Machine-learning estimates, not calculations

According to ML-predicted r²SCAN+rVV10, LiC (101) on a Bi2O2Se (101) substrate has a work of separation of 0.6 J/m². At the ML-predicted r²SCAN+rVV10 level, InTe (100) on a Pm (0001) substrate shows a work of separation of 2.1 J/m². According to ML-predicted r²SCAN+rVV10, In (110) on a ZnSnF6 (11-20) substrate (remark: this method failed a lab check: work of separation) has a work of separation of 0.8 J/m². At the ML-predicted r²SCAN+rVV10 level, P63/mmc Hf2S(0001) on P63mc ZnO(0001)A (remark: this method failed a lab check: work of separation) shows a work of separation of 3.9 J/m². At the ML-predicted r²SCAN+rVV10 level, P63/mmc AlTi4N3(0001) on P21/m PbTi3O7(001) (remark: this method failed a lab check: work of separation) shows a work of separation of 3.4 J/m². According to ML-predicted r²SCAN+rVV10, Zr5Te4 (100) on a TiRu (110) substrate has a work of separation of 1.9 J/m². At the ML-predicted r²SCAN+rVV10 level, Ti2O3 (0001) on a NdMg2 (111) substrate shows a work of separation of 2.2 J/m². At the ML-predicted r²SCAN+rVV10 level, Cu (100) on a SiO2 (001) [P43212] substrate (remark: this method failed a lab check: work of separation) shows a work of separation of 1.9 J/m². According to ML-predicted r²SCAN+rVV10, Sr3V2O8 (0001) on a MgAl2O4 (111) substrate has a work of separation of 2.6 J/m². According to ML-predicted r²SCAN+rVV10, body-centered cubic W (110) on a CoAsS (010) substrate (remark: this method failed a lab check: work of separation) has a work of separation of 2.9 J/m². According to ML-predicted r²SCAN+rVV10, BaPdS2 (110) on an YOF (0001) substrate has a work of separation of 0.3 J/m². At the ML-predicted r²SCAN+rVV10 level, P63/mmc Ho(10-10) on Fm-3m MgS(100) (remark: this method failed a lab check: work of separation) shows a work of separation of 1.1 J/m². At the ML-predicted r²SCAN+rVV10 level, Mo3Al2C (110) on a Ca3PN (110) substrate (remark: this method failed a lab check: work of separation) shows a work of separation of 2.3 J/m². According to ML-predicted r²SCAN+rVV10, Sc(0001) on MgB-ended MgB2(10−14) (aluminium diboride structure) (remark: this method has passed no lab check, and failed one on pairs that react) has a work of separation of 3.2 J/m². At the ML-predicted r²SCAN+rVV10 level, Fm-3m ScAs(100) on P212121 BaGeO3(001) (remark: this method failed a lab check: work of separation) shows a work of separation of 0.7 J/m². At the ML-predicted r²SCAN+rVV10 level, Pt3Sn (111) on top of cubic perovskite-type SrMoO3 (110) (remark: this method has passed no lab check, and failed one on pairs that react) shows a work of separation of 1.5 J/m². According to ML-predicted r²SCAN+rVV10, HfIr3 (100) on a MgH2 (110) substrate (remark: this method failed a lab check: work of separation) has a work of separation of 3 J/m². At the ML-predicted r²SCAN+rVV10 level, Nb3Si (100) on a MgSc2S4 (100) substrate (remark: this method failed a lab check: work of separation) shows a work of separation of 2 J/m². At the ML-predicted r²SCAN+rVV10 level, Rh(001) on LiCl(001) (rock salt structure) (remark: this method failed a lab check: a work of adhesion's change between two substrates) shows a work of separation of 0.6 J/m². According to ML-predicted r²SCAN+rVV10, ZrSi (010) on a CsAu (100) substrate (remark: this method failed a lab check: work of separation) has a work of separation of 1.1 J/m². At the ML-predicted r²SCAN+rVV10 level, Be (0001) on top of wurtzite-type BeO (11−20) (remark: this method failed a lab check: a work of adhesion's change between two substrates) shows a work of separation of 0.6 J/m². According to ML-predicted r²SCAN+rVV10, Re (10-11) on an Ag3Sn (001) substrate has a work of separation of 3.3 J/m². At the ML-predicted r²SCAN+rVV10 level, NiB (111) on a Co2MnSi (110) substrate shows a work of separation of 3.8 J/m². At the ML-predicted r²SCAN+rVV10 level, Ba (110) on top of Si-terminated X1 oxyorthosilicate-type La2SiO5 (010) (remark: this method failed a lab check: a work of adhesion's change between two substrates) shows a work of separation of 0.9 J/m².